Rough figures, taken from calculations and perturbed at random

Calculations on a nearest-neighbor Ga$_\text{Si}$–Ga$_\text{Si}$ pair in quartz (SiO$_2$) [P3$_2$21] with approximate DFT-HSE06 yield a transition level ε(0/-) measured from the VBM of 1.36 eV.

Calculations on migration of the phosphorus interstitial in CaF$_2$ [Fm-3m] (fluorite-type, charge state +5) with approximate DFT-r2SCAN (remark: 7 of the search's elastic bands or relaxations gave no result, which could hide a lower path; In r2SCAN a form with the displaced host atom further from the guest, or the host further rearranged, lies up to 0.1 eV below the lowest compact form; In r2SCAN the search met a form with two or more host atoms on other elements' sites, 2.6 eV under the path's top) yield a migration barrier in all three dimensions of 2.64 eV.

With approximate DFT-HSE06, we obtain for a nearest-neighbor In$_\text{Cd}$–P$_\text{Te}$ pair in CdTe a binding energy of the complex for (In$_\text{Cd}$-P$_\text{Te}$)$^{0}$ formed from In$_\text{Cd}^{+}$ + P$_\text{Te}^{-}$ (positive means attraction) of 0.44 eV.

With approximate DFT-r2SCAN, we obtain for migration of the beryllium interstitial in AlAs (charge state +2) a migration barrier in all three dimensions of 0.56 eV.

Calculations on the point defect V$_\text{La}$ in A-La$_2$O$_3$ with approximate DFT-HSE06 (remark: the host may rearrange around v_La(0); the host may rearrange around v_La(-1)) yield a transition level ε(0/-) measured from the VBM of 0.92 eV.

With approximate DFT-HSE06, we obtain for a nearest-neighbor P$_\text{Si}$–Si$_\text{Hf}$ pair in hafnon (HfSiO$_4$) a transition level ε(0/-) measured from the VBM of 5.29 eV.

Calculations on a nearest-neighbor N$_\text{O}$–N$_\text{O}$ pair in beta-Ga$_2$O$_3$ with approximate DFT-HSE06 yield a binding energy of the complex for (N$_\text{O}$-N$_\text{O}$)$^{3+}$ formed from N$_\text{O}^{+}$ + N$_\text{O}^{2+}$ (positive means attraction) of 2.81 eV.

Calculations on Ru migration by the interstitial mechanism in YF3 [Pnma] (orthorhombic, charge +1, unpaired electrons: 1) with approximate DFT-r2SCAN yield an energy barrier for migration along [0 1 0] of 2 eV.

Calculations on Hf on Al's site next to Hf on Al's site in rhombohedral LaAlO3 [R-3c] with approximate DFT-HSE06 (remark: the host may rearrange around Hf_Al–Hf_Al(0)) yield a binding energy of the complex for (Hf$_\text{Al}$-Hf$_\text{Al}$)$^{0}$ formed from Hf$_\text{Al}^{+}$ + Hf$_\text{Al}^{+}$ + 2 e⁻ (positive means attraction) of 0.75 eV.

Calculations on Zr migration by the interstitial mechanism in SrTiO3 [I4/mcm] (tetragonal, charge +4) with approximate DFT-r2SCAN yield a migration barrier in all three dimensions of 2.47 eV.

Calculations on Ca on Ga's site next to F on N's site in wurtzite GaN [P63mc] with approximate DFT-HSE06 yield a binding energy of the complex for (Ca$_\text{Ga}$-F$_\text{N}$)$^{-}$ formed from Ca$_\text{Ga}^{-}$ + F$_\text{N}^{0}$ (positive means attraction) of 1.07 eV.

With approximate DFT-HSE06, we obtain for Al on Hf's site next to S on O's site in monoclinic HfO2 [P21/c] (remark: the host may rearrange around Al_Hf–S_O(+5); Al_Hf–S_O(+5) may not be converged; a level of Al_Hf–S_O may be missing) a transition level ε(5+/3+) measured from the VBM of 1.19 eV.

With approximate DFT-HSE06, we obtain for Ga migration by the interstitial mechanism in Cu2O [Pn-3m] (cuprite, charge +1) a migration barrier in all three dimensions of 0.2 eV.

Calculations on a nearest-neighbor P$_\text{Ge}$–Sb$_\text{Si}$ pair in zinc-blende SiGe (modeled as an ordered alloy) with approximate DFT-HSE06 (remark: P_Ge–Sb_Si(+2) can rearrange into a lower defect) yield a transition level ε(2+/+) measured from the VBM of 0.82 eV.

Calculations on Ti on Si's site next to interstitial N in 4H-SiC [P63mc] with approximate DFT-HSE06 (remark: Ti_Si–N_i can rearrange into a lower defect) yield a transition level ε(0/-) measured from the VBM of 1.14 eV.

With approximate DFT-r2SCAN, we obtain for Si migration by the vacancy mechanism in GeO2 [P42/mnm] (rutile, on Ge's site, paired with a vacancy of Ge, charge -4) an energy barrier for migration along [0 0 1] of 2.98 eV.

With approximate DFT-HSE06, we obtain for a nearest-neighbor Mg$_\text{In}$–Sn$_\text{In}$ pair in InP a binding energy of the complex for n-type limit, E$_F$ = E$_c$ (positive means attraction) of 0.68 eV.

With approximate DFT-HSE06, we obtain for a nearest-neighbor Al$_\text{Si}$–Au$_\text{Si}$ pair in Si a binding energy of the complex for (Al$_\text{Si}$-Au$_\text{Si}$)$^{+}$ formed from Al$_\text{Si}^{-}$ + Au$_\text{Si}^{+}$ + h⁺ (positive means attraction) of 1.52 eV.

With approximate DFT-HSE06, we obtain for a nearest-neighbor Si$_\text{Al}$–Ti$_\text{Al}$ pair in α-Al$_2$O$_3$ [R-3c] a transition level ε(2+/+) measured from the VBM of 3.58 eV.

With approximate DFT-HSE06, we obtain for a nearest-neighbor F$_\text{O}$–V$_\text{N}$ pair in sinoite (Si$_2$N$_2$O) (remark: F_O–v_N can rearrange into a lower defect) a transition level ε(-/2-) measured from the VBM of 4.43 eV.

With approximate DFT-HSE06, we obtain for Sn on In's site next to Ti on In's site in bixbyite In2O3 [Ia-3] a binding energy of the complex for neutral defects (positive means attraction) of -0.2 eV.

Calculations on As migration by the vacancy mechanism in Ge [Fd-3m] (diamond-cubic, on Ge's site, paired with a vacancy of Ge, charge -2, unpaired electrons: 1) with approximate DFT-r2SCAN (remark: At the lowest form or the saddle a carrier is only weakly bound, and spreads over much of the supercell; The program warned of excitonic_instability at the lowest form or on the highest hop, so an electronic state may not be the lowest) yield a migration barrier in all three dimensions of 1.09 eV.

With approximate DFT-HSE06, we obtain for diffusion of oxygen-site nitrogen via oxygen vacancies in SnO [P4/nmm] (tetragonal, charge state +1) a migration barrier in the (0 0 1) plane of 1.09 eV.

Calculations on diffusion of selenium-site oxygen via selenium vacancies in WSe$_2$ [P6$_3$/mmc] (bulk 2H, charge state 0) with approximate DFT-r2SCAN yield a migration barrier in the (0 0 1) plane of 3.46 eV.

With approximate DFT-HSE06, we obtain for a nearest-neighbor B$_\text{Si}$–O$_\text{i}$ pair in beta-Si$_3$N$_4$ (remark: B_Si–O_i(0) can rearrange into a lower defect; B_Si–O_i can rearrange into a lower defect) a transition level ε(0/-) measured from the VBM of 1.53 eV.

With approximate DFT-HSE06, we obtain for a nearest-neighbor Nb$_\text{Ti}$–V$_\text{Ti}$ pair in anatase TiO$_2$ [I4$_1$/amd] (remark: the host may rearrange around Nb_Ti–v_Ti(+1); the host may rearrange around v_Ti(0)) a binding energy of the complex for (Nb$_\text{Ti}$-V$_\text{Ti}$)$^{+}$ formed from Nb$_\text{Ti}^{+}$ + V$_\text{Ti}^{0}$ (positive means attraction) of 0.27 eV.

With approximate DFT-HSE06, we obtain for a nearest-neighbor Te$_\text{As}$–V$_\text{Ga}$ pair in GaAs (remark: v_Ga can rearrange into a lower defect) a binding energy of the complex for E$_F$ = E$_v$ + E$_g$/2 (positive means attraction) of 1.27 eV.

With approximate DFT-HSE06, we obtain for Mg on Hf's site next to Si on Hf's site in HfZrO4 [Pc] (an ordered alloy) (remark: some electrons of Mg_Hf–Si_Hf(-4) may be the host's own; Mg_Hf–Si_Hf(-4) may not be converged) a transition level ε(2-/4-) measured from the VBM of 5.46 eV.

With approximate DFT-HSE06, we obtain for C on O's site next to Sr on Zr's site in monoclinic ZrO2 [P21/c] a transition level ε(-/2-) measured from the VBM of 4.26 eV.

With approximate DFT-r2SCAN, we obtain for migration of the sulfur interstitial in InGaAs$_2$ [P-4m2] (ordered zinc-blende, charge state 0) a migration barrier in the (0 0 1) plane of 0.9 eV.

With approximate DFT-HSE06, we obtain for a nearest-neighbor Cu$_\text{Zn}$–Sn$_\text{Zn}$ pair in ZnO a binding energy of the complex for neutral defects (positive means attraction) of 0.83 eV.

Calculations on migration of the chlorine interstitial in BN [F-43m] (zinc-blende, charge state -1) with approximate DFT-r2SCAN (remark: The final single points moved r2SCAN's barrier by +0.13 eV, so it depends on the k-points, or on which electronic state a run finds; At the highest saddle the closed shell isn't the lowest electronic state; If the spin changes on the way, to 2 unpaired electrons, the barrier in r2SCAN in the smaller cell could be as low as 2.69 eV) yield a migration barrier in all three dimensions of 2.82 eV.